Machine-learning estimates:

Formula  Space group  Method  Clamped-ion dielectric permittivity ε(∞)
Li3Re2Ag3O10  P-31c  ML-DFT (r2SCAN)  4.67